Estimates for ideal, clean interfaces

| compound | method | remark | result |
|---|---|---|---|
| I4/mmm MoSi2(001) on Pbca ZnSb(001) | estimated r2SCAN+rVV10 | this method failed a lab check: work of separation | work per unit area to separate the interface into two free surfaces 1.3 J m⁻² |
| Pm-3m Ti3AlC(100) on Fd-3m LaMg2(100) | estimated r2SCAN+rVV10 | - | work per unit area to separate the interface into two free surfaces 2 J m⁻² |
| tetragonal CuMnAs(001)/cubic TmTl(111) interface | estimated r2SCAN+rVV10 | - | work per unit area to separate the interface into two free surfaces 2.5 J m⁻² |
| hexagonal WC(11-20)/GaSe(0001) [P-6m2] interface | estimated r2SCAN+rVV10 | this method failed a lab check: work of separation | work per unit area to separate the interface into two free surfaces 0.8 J m⁻² |
| rhombohedral MgPdF₆(11-20)/TiO₂(101) [P4₂/mnm] interface | estimated r2SCAN+rVV10 | - | work per unit area to separate the interface into two free surfaces 0.8 J m⁻² |
| Cmcm BaPd(010) on Fd-3m Ge(100) | estimated r2SCAN+rVV10 | this method failed a lab check: work of separation | work per unit area to separate the interface into two free surfaces 1.6 J m⁻² |
| orthorhombic In₄Te₃(010)/cubic ScAuSn(110) interface | estimated r2SCAN+rVV10 | - | work per unit area to separate the interface into two free surfaces 1 J m⁻² |
| R32 Ni3S2(21-31) on Fm-3m Al(111) | estimated r2SCAN+rVV10 | - | work per unit area to separate the interface into two free surfaces 1.5 J m⁻² |
| hexagonal WN(0001)/rhombohedral RbYS₂(0001) interface | estimated r2SCAN+rVV10 | this method failed a lab check: work of separation | work per unit area to separate the interface into two free surfaces 0.8 J m⁻² |
| P42/n Hf3Ge(100) on Pm-3n Nb3Te(110) | estimated r2SCAN+rVV10 | - | work per unit area to separate the interface into two free surfaces 4.3 J m⁻² |
| Pm-3m ThTe(110) on Pnma LaGaO3(110) | estimated r2SCAN+rVV10 | this method failed a lab check: work of separation | work per unit area to separate the interface into two free surfaces 1.9 J m⁻² |
| orthorhombic Y₃Ge₄(001)/hexagonal PtSn(10-11) interface | estimated r2SCAN+rVV10 | - | work per unit area to separate the interface into two free surfaces 2.7 J m⁻² |
| orthorhombic CuSe₂(101)/cubic Au(111) interface | estimated r2SCAN+rVV10 | - | work per unit area to separate the interface into two free surfaces 1 J m⁻² |
| Pnma Sb2Se3(101) on Cmc21 Sr2Nb2O7(010) | estimated r2SCAN+rVV10 | - | work per unit area to separate the interface into two free surfaces 0.2 J m⁻² |
| Ir(111) coating on orthorhombic perovskite-type YAlO₃(001) | estimated r2SCAN+rVV10 | this method failed a lab check: a work of adhesion's change between two substrates | reversible work per unit area to separate the interface into two free surfaces 1.6 J m⁻² |
| Ni(111) coating on scheelite-type CaMoO₄(112) | estimated r2SCAN+rVV10 | this method failed a lab check: a work of adhesion's change between two substrates | reversible work per unit area to separate the interface into two free surfaces 1 J m⁻² |